crystal; theory; mass per unit volume [g/cc]
Ga–Ge–As glass (16 at.% Ga, 10 at.% Ge and 74 at.% As); an ML model of a learned potential; 4.72
Ge–Sb–S glass (20 at.% Ge, 18 at.% Sb and 62 at.% S); an ML model of a learned potential; 3.24
amorphous Si71Rh18Mg11 oxide; an ML model of a learned potential; 2.56
As–Sb–Se glass (18 at.% As, 20 at.% Sb and 62 at.% Se); an ML model of a learned potential; 4.76
SiYAlOx glass (Si:Y:Al = 67:27:6); an ML model of a learned potential; 3.04
Si-Mg-Ta-O-N glass (cation ratio Si:Mg:Ta = 70:16:14, N/(N+O) = 0.23); an ML model of a learned potential; 3.43
SiMgTaScOx glass (Si:Mg:Ta:Sc = 43:34:18:5); an ML model of a learned potential; 3.79
AlScTiSiOx glass (Al:Sc:Ti:Si = 44:29:16:11); an ML model of a learned potential; 3.30